According to ML-r2SCAN+rVV10 with HSE06 band edges, trigonal TiS2(0001) on a hexagonal YCuO2(11-20) substrate has a barrier height for electrons going from YCuO2 to TiS2 of -2.8 eV. At the ML-r2SCAN+rVV10 with HSE06 band edges level, cubic NaH(100) on an orthorhombic RuP2(101) substrate shows a barrier height for electrons going from RuP2 to NaH of 2.0 eV. At the ML-r2SCAN+rVV10 with HSE06 band edges level, tetragonal CuAlS2(110) on a tetragonal CuAlSe2(101) substrate shows a barrier height for electrons going from CuAlSe2 to CuAlS2 of 0.4 eV. According to ML-r2SCAN+rVV10 with HSE06 band edges, monoclinic Y2GeO5(110) on a monoclinic MgV2O6(201) substrate has a barrier height for electrons going from MgV2O6 to Y2GeO5 of 2.3 eV. According to ML-r2SCAN+rVV10 with HSE06 band edges, orthorhombic RuP2(010) on a monoclinic MgMoO4(110) substrate has a barrier height for electrons going from MgMoO4 to RuP2 of -1.5 eV. At the ML-r2SCAN+rVV10 with HSE06 band edges level, cubic LiF(100) on a rhombohedral SrZrN2(10-14) substrate shows a barrier height for electrons going from SrZrN2 to LiF of 4.8 eV. According to ML-r2SCAN+rVV10 with HSE06 band edges, hexagonal InGaO3(0001) on a rhombohedral Al2O3(01-12) substrate has a barrier height for electrons going from Al2O3 to InGaO3 of -5.0 eV. At the ML-r2SCAN+rVV10 with HSE06 band edges level, tetragonal BaTiO3(110) on a tetragonal ZrO2(001) substrate shows a barrier height for electrons going from ZrO2 to BaTiO3 of -1.7 eV.